Machine-learning estimates for possibly hypothetical materials (not simulated directly)

With ML-r2SCAN, we obtain for the interface between AuZr and amorphous Al2O3 (remark: a learned potential made the glass; this method failed a lab check) an effective work function (EWF) of 3.84 eV.
Calculations on the interface between WSi and amorphous HfSiO4 with ML-r2SCAN (remark: a learned potential made the glass; this method failed a lab check) yield an effective work function (EWF) of 4.41 eV.
With ML-r2SCAN, we obtain for the interface between crystalline Hf3TiC4 and amorphous HfSiO4 (remark: a learned potential made the glass; this method failed a lab check) an effective work function (EWF) of 4.87 eV.
Calculations on crystalline Hf3TaN4 on amorphous Al2O3 with 4.5 O/nm² between them with ML-r2SCAN (remark: a learned potential made the glass; this method failed a lab check) yield an effective work function (EWF) of 4.22 eV.
With ML-r2SCAN, we obtain for Mo3Lu on amorphous Al2O3 (remark: a learned potential made the glass; this method failed a lab check) an effective work function (EWF) of 3.57 eV.
Calculations on the interface between Pt3V and amorphous HfSiO4 with ML-r2SCAN (remark: a learned potential made the glass; this method failed a lab check) yield an effective work function (EWF) of 5.07 eV.
Calculations on the interface between largely disordered Zn3Ca and amorphous ZrO2 with ML-r2SCAN (remark: a learned potential made the glass; this method failed a lab check) yield an effective work function (EWF) of 3.53 eV.
Calculations on the interface between Au3Zr and amorphous HfSiO4 with ML-r2SCAN (remark: a learned potential made the glass; this method failed a lab check) yield an effective work function (EWF) of 4.34 eV.
Calculations on HfPt on amorphous SiO2 with ML-r2SCAN (remark: a learned potential made the glass; this method failed a lab check) yield an effective work function (EWF) of 3.87 eV.
Calculations on the interface between Ir3Lu and amorphous ZrO2 with ML-r2SCAN (remark: a learned potential made the glass; this method failed a lab check) yield an effective work function (EWF) of 4.14 eV.
Calculations on the interface between PbW and amorphous Al2O3 with ML-r2SCAN (remark: a learned potential made the glass; this method failed a lab check) yield an effective work function (EWF) of 4.19 eV.
Calculations on the interface between Fe3Mg and amorphous SiO2 with ML-r2SCAN (remark: a learned potential made the glass; this method failed a lab check) yield an effective work function (EWF) of 3.45 eV.
With ML-r2SCAN, we obtain for the interface between Sc3Ir and amorphous Al2O3, with 7 interfacial O atoms per nm² (remark: a learned potential made the glass; this method failed a lab check) an effective work function (EWF) of 3.30 eV.
Calculations on crystalline Hf3ScN4 on amorphous HfO2 with ML-r2SCAN (remark: a learned potential made the glass; this method failed a lab check) yield an effective work function (EWF) of 3.36 eV.
Calculations on the interface between crystalline NbW and amorphous HfO2 with ML-r2SCAN (remark: a learned potential made the glass; this method failed a lab check) yield an effective work function (EWF) of 3.86 eV.
With ML-r2SCAN, we obtain for the interface between crystalline Lu3ZrN4 and amorphous SiO2 (remark: a learned potential made the glass; this method failed a lab check) an effective work function (EWF) of 3.47 eV.